Output of a DFT surrogate for known or invented materials (not calculations)

ML-r2SCAN+rVV10 run on amorphous Ni53B47 oxide (remark: a learned potential made the glass) finished: formation energy = -2.07 eV/atom
ML-r²SCAN run on Ca6Ge3In6N2Sb14Zn3 in Pmn21, No. 31 finished: electronic permittivity by r2SCAN = 14.2
ML-r²SCAN run on BrCa6Cl2N3 in P-3m1, No. 164 finished: mean lattice thermal conductivity with one isotope of each element at 300 K by the Boltzmann equation in r2SCAN = 5.1 W/(m K)
ML-r²SCAN run on Ge2Hf2Nb(2 1 1) in P4/mbm, No. 127 finished: work function = 4.06 eV
ML-r²SCAN run on aluminum in tantalum at 900 K finished: free energy of segregation to grain boundaries = -0.62 eV
ML-HSE06 run on BiB2O4F in P32, S on F's site (remark: further charges may be stable) finished: transition level above valence band (0/-1) = 2.31 eV
ML-r2SCAN+rVV10 run on Pmc21 ScAlN2(010) [wurtzite (10-10)] on I4/mmm XeF2(110) (remark: this method failed a lab check) finished: work of separation = 2.14 J/m²
ML-r²SCAN run on non-crystalline Cu51Zr49 (remark: a learned potential made the glass; the modulus is about 15% above a fully relaxed glass's) finished: Young's modulus = 76 GPa
ML-r2SCAN+rVV10 with HSE06 band edges run on ordered Cd0.75Zn0.25Te in I-42m, No. 121, Fe incorporated on the Zn sublattice, in the growth limit that most favours this defect (remark: further charges may be stable) finished: formation energy with Fermi level in mid gap = 0.36 eV
ML-RPBE run on Ca2Cu3(0 1 0) in Cmcm, No. 63 finished: adsorption energy of Cl by RPBE = -2.54 eV
ML-r2SCAN+D4 run on CuLaF4 in C2/m, (001) surface finished: ionization energy = 5.14 eV
ML-r2SCAN+rVV10 run on Ni (100)/monolayer Bi2Te3 contact finished: unrelaxed work of separation = 2.80 J/m²